Approximate values from a learned model for known or invented materials (not calculations)

ML-r²SCAN+U predicts that rhombohedral Ca3 Ni3 O8 Pd1 (space group R-3m, rhombohedral) has a shear modulus of 76 GPa.
ML-r²SCAN+rVV10 predicts that orthorhombic As2 Ba4 Cd2 Se3 (space group Pnna, orthorhombic) has a shear modulus of 23.7 GPa.
ML-r²SCAN+U gives CuNiHfO4 (space group P4122) a shear modulus of 54 GPa.
ML-r²SCAN+rVV10 gives rhombohedral N2 O3 Zr8 (space group R-3m, rhombohedral) a shear modulus of 87 GPa.
ML-r²SCAN predicts that monoclinic Cl1 Dy1 Mo1 O4 (space group C2/m, monoclinic) has a shear modulus of 22.6 GPa.
ML-r²SCAN predicts that tetragonal Ca2 Ga1 La1 N1 (space group P4/mmm, tetragonal) has a shear modulus of 38.7 GPa.
ML-r²SCAN predicts that triclinic N7 Si4 Sr2 (space group P1, triclinic) has a shear modulus of 81 GPa.
ML-r²SCAN predicts that hexagonal Cd1 Ge1 Sr1 (space group P6_3mc, hexagonal) has a shear modulus of 33.6 GPa.
ML-r²SCAN+U predicts that monoclinic B1 O4 Y1 (space group P2_1/c, monoclinic) has a shear modulus of 60 GPa.
ML-r²SCAN predicts that monoclinic Ag9 Er1 Ga17 (space group Cm, monoclinic) has a shear modulus of 21.4 GPa.
ML-r²SCAN predicts that hexagonal Cu1 Hf4 N2 (space group P6_3/mmc, hexagonal) has a shear modulus of 92 GPa.
ML-r²SCAN+U predicts that orthorhombic Cs1 F7 Mn1 Zr1 (space group Cmcm, orthorhombic) has a shear modulus of 24.7 GPa.